Neural-network predictions for materials that may not exist

Within ML-r²SCAN with HSE06 band edges, a sodium-for-tellurium substitution (Na_Te) in molybdenum telluride (MoTe2) (P-6m2) (remark: further charges may be stable) is found to have a transition level above valence band (0/-1) of 0.68 eV. V on Ta's site in Ca2Ta2O7 (C2/m) was studied in ML-r²SCAN with HSE06 band edges (remark: further charges may be stable), where its transition level above valence band (0/-1) equals 3.95 eV. Antisite sulfur on the beryllium sublattice (S_Be) in beryllium sulfide (BeS) (F-43m) was studied in ML-DFT-HSE06 (remark: further charges may be stable), where its transition level above valence band (0/-1) equals 2.64 eV. Within ML-DD-RSH-CAM, a nitrogen-for-oxygen substitution (N_O) in thulium silver tungsten oxide (TmAgW2O8) (I-4) (remark: further charges may be stable; 4f levels left out) is found to have a transition level above valence band (0/-1) of 2.16 eV.